Estimated by a model fitted to DFT

[ML-predicted HSE06] bixbyite In2O3, 1NN complex of one Zr atom in place of a host In atom with one Ca atom in place of a host In atom: binding energy (positive if they attract) (Fermi level at mid-gap) = 0.54 eV
[ML-predicted HSE06] monoclinic HfO2 (space group P21/c), Al_Hf-Se_O pair: neutral-state association energy = 2.46 eV
[ML-HSE06] zinc-blende GaAs (space group F-43m), N substituting for As adjacent to F on the As sublattice (remark: shallow levels aren't counted): +2/+1 ionization level above the VBM = 0.65 eV
[estimated r2SCAN] 4H-SiC, +1 state of In_Si bound to a nearest-neighbour Si vacancy: energy barrier for diffusion (excluding formation) = 6.53 eV
[surrogate HSE06] monoclinic ZrO2, B at a site normally held by Zr and interstitial F on neighbouring sites: complex binding energy with E_F at the host's own trapped hole's level = 0.61 eV
[ML-HSE06] alpha-GaN, nearest-neighbour configuration of an extra Ni atom between lattice sites and Ge occupying one Ga site: pair binding energy (Ge_Ga(+1) + Ni_i(0) → Ge_Ga–Ni_i(+1)) = 0.04 eV
[estimated HSE06] wurtzite ZnO, interstitially diffusing Ru with charge +4: migration energy = 1.48 eV
[surrogate HSE06] wurtzite AlN (space group P63mc), Nb on the Al site paired with a Be_i interstitial: binding energy of the -2 complex = 1.49 eV
[estimated HSE06] quartz-type GeO2, Cu_Ge substitutional defect paired with the Fe_Ge substitutional defect at nearest-neighbour distance: binding energy of the pair in charge state +2 = 0.45 eV
[surrogate HSE06] ceria (CeO2), Sc_Ce substitutional defect with substitutional Sc on the Ce site as its nearest neighbour (remark: shallow levels aren't counted): ε(0/-2) − E_V = 1.19 eV
[estimated HSE06] silicon, substitutional As on the Si site as a nearest neighbour of interstitial Fe: equilibrium binding energy at mid-gap = -0.17 eV
[ML-predicted HSE06] β-Ga2O3, complex of B on the Ga site and interstitial O (remark: shallow levels aren't counted): ε(+1/0) − E_V = 1.6 eV
[estimated HSE06] sphalerite (ZnS), nearest-neighbour pair of Y on the Zn sublattice and substitutional Lu on the Zn site: energy lowering upon pairing, Lu_Zn(+1) + Y_Zn(-1) → Lu_Zn–Y_Zn(0) = 0.73 eV
[ML-predicted HSE06] zinc-blende SiGe (space group F-43m), Sb_Ge substitution next to selenium replacing a germanium atom, an ordered alloy: binding energy (positive if they attract) (Sb_Ge(+1) + Se_Ge(+2) → Sb_Ge–Se_Ge(+3)) = -0.56 eV
[surrogate r2SCAN] Sc2O3 (space group Ia-3), interstitial Fe diffusion, bixbyite, charge +2: migration energy = 1.28 eV
[surrogate HSE06] B1 MgO, nearest-neighbor pair of a S_O substitution and a N atom occupying an O site: E_B (neutral) = 0.31 eV
[ML-HSE06] Hf0.5Zr0.5O2 in hafnia's polar orthorhombic form, with Hf and Zr in alternate (001) planes, Ag on Zr's site next to Sc on Hf's site: energy released by the reaction Ag_Zr(-2) + Sc_Hf(-1) → Ag_Zr–Sc_Hf(-3) = -0.11 eV
[ML-predicted HSE06] θ-Al2O3, Fe in place of one Al atom paired with N substituting for O: binding energy for Fe_Al(0) + N_O(+1) → Fe_Al–N_O(+1) = 0.57 eV
[ML-predicted HSE06] bixbyite Y2O3, complex of La occupying one Y site and substitutional La on the Y site at nearest-neighbour separation (remark: shallow levels aren't counted): ε(+1/0) − E_V = 0.39 eV
[ML-predicted HSE06] hafnon, HfSiO4, Nb_Si substitution paired with Zn at a Hf site (remark: shallow levels aren't counted): 0/-1 thermodynamic level below the CBM = 6.34 eV
[estimated HSE06] zinc-blende GaP (space group F-43m), Ge on Ga's site next to Te on P's site: pair binding energy at total charge +2 = -0.52 eV